compound & method & remark & work of interfacial separation [J/m2] \\
\hline
HgCdTe$_{2}$(112) [zincblende (110)]/BaHCl(001) interface & ML-r²SCAN+rVV10 & this method failed a lab check & 0.22 \\
ZrIr$_{3}$(100)/CoCr$_{2}$O$_{4}$(100) interface & ML-r²SCAN+rVV10 & this method failed a lab check & 3.28 \\
Pb(111)/Sm$_{2}$O$_{2}$Se(01$\bar{1}$1) interface & ML-r²SCAN+rVV10 & this method failed a lab check & 0.52 \\
trigonal La$_{2}$O$_{3}$(0001)/FeNi(101) interface & ML-r²SCAN+rVV10 & this method failed a lab check & 1.77 \\
Ni$_{3}$B(010)/LaSn$_{3}$(111) interface & ML-r²SCAN+rVV10 & this method failed a lab check & 3.25 \\
hexagonal YSi$_{2}$(10$\bar{1}$0)/monoclinic ZrO$_{2}$(110) interface & ML-r²SCAN+rVV10 & this method failed a lab check & 1.11 \\
BP(110)/cubic La(111) interface & ML-r²SCAN+rVV10 & this method failed a lab check & 2.82 \\
ScRh$_{3}$(100)/InP(100) interface & ML-r²SCAN+rVV10 & this method failed a lab check & 3.88 \\
Imm2 Cu2SnTe3(101) on R-3m NiBr2(0001) & ML-r²SCAN+rVV10 & this method failed a lab check & 0.22 \\
P-1 HfZrO4(001) [baddeleyite (001)] on I-4 Cu2ZnSnS4(100) & ML-r²SCAN+rVV10 & this method failed a lab check & 0.80 \\
SrS(100)/CaGeN$_{2}$(101) interface & ML-r²SCAN+rVV10 & this method failed a lab check & 0.91 \\
NaYS$_{2}$(0001)/InSe(0001) [P6$_{3}$/mmc] interface & ML-r²SCAN+rVV10 & this method failed a lab check & 0.25 \\
V(110)/SrO(100) interface, coincidence cell 2 & ML-r²SCAN+rVV10 & this method failed a lab check & 1.18 \\
NiS(10$\bar{1}$1)/ThSiO$_{4}$(110) interface, coincidence cell 3 & ML-r²SCAN+rVV10 & this method failed a lab check & 0.62 \\
Cu(111)/HfRu(111) interface, coincidence cell 3 & ML-r²SCAN+rVV10 & this method failed a lab check & 3.64 \\
P6422 TaSi2(10-10) on Pbcn MgTe2O5(010) & ML-r²SCAN+rVV10 & this method failed a lab check & 2.28 \\